Cs2Ba2Pt3Se6 (Cc), Se on Cs's site / ML-DD-RSH-CAM (remark: further charges may be stable) / acceptor level (0/-) above Ev 0.93 eV
Si3N4 (P63/m), Al on Si's site / ML-HSE (remark: further charges may be stable) / acceptor level (0/-) above Ev 0.53 eV
InAsO3 (R3m), P_{O} center / ML-r2SCAN with HSE06 band edges (remark: further charges may be stable) / acceptor level (0/-) above Ev 2.55 eV
Zn3Ga2P4 (C2/c), Ga on Zn's site / ML-HSE (remark: further charges may be stable) / acceptor level (0/-) above Ev 1.36 eV